A fitted model's guesses for materials that may not exist (not simulated directly):

Within ML-r²SCAN, 6H-Ba3InRu2O9 is found to have an elastic constant (C33) of 247 GPa.